Surrogate-model predictions

ML-predicted HSE06 gives Ag(i) in the +1 charge state in Cu2O (cuprite) a migration energy of 0.29 eV.
ML-estimated HSE06 predicts that La migration by the interstitial mechanism in LiTaO3 [R3c] (rhombohedral, charge +3) has a long-range migration barrier of 2.79 eV.
ML-estimated HSE06 predicts that manganese migration by the interstitial mechanism in CdTe [F-43m] (zinc-blende, charge +2) has a migration energy of 0.58 eV.
estimated r2SCAN gives substitutional Ba on the N sublattice diffusing with a N vacancy in rock-salt ZrN a migration barrier of 3.68 eV.
estimated r2SCAN predicts that the interstitial Ta atom in the +2 charge state in SnO (tetragonal) has a migration barrier of 1.21 eV.
ML-predicted r2SCAN gives the Au interstitial in charge state +3 in tetragonal ZrO2 a rate-limiting migration barrier of 2.27 eV.
estimated r2SCAN gives Sb(i) with charge +3 in MgO [Fm-3m] (rock-salt) a rate-limiting migration barrier of 2.16 eV.
ML-r2SCAN predicts that the Si_Zn–V_Zn complex [-2] in ZnO (wurtzite) has a migration barrier of 1.81 eV.
ML-predicted r2SCAN gives interstitial Zr atoms in charge state +3 in rutile SnO2 a migration energy of 1.17 eV.
ML-HSE06 gives diffusing B interstitials with charge +1 in Y2O3 [Ia-3] (bixbyite) a hopping barrier for long-range diffusion of 1.41 eV.
surrogate r2SCAN gives substitutional Y on the C sublattice diffusing with a C vacancy [-1] in SiC (4H) an energy barrier for diffusion (excluding formation) of 4.69 eV.
ML-predicted r2SCAN gives Re_int, q = +2 in TiO2 (rutile) a migration barrier of 1.71 eV.
surrogate HSE06 gives N on interstitial sites in charge state +3 in monoclinic HfO2 a migration energy of 1.87 eV.
ML-HSE06 gives Nb(Ga) diffusing via V(Ga) with charge -2 in GaN [P63mc] (wurtzite) a migration energy of 2.53 eV.
ML-predicted r2SCAN gives Ag_Si with a neighbouring V_Si in TiSi2 [Fddd] (C54) a migration barrier of 1.43 eV.
surrogate r2SCAN gives diffusing Se interstitials in charge state +2 in HfZrO4 [Pc] (ordered ferroelectric) a long-range migration barrier of 1.52 eV.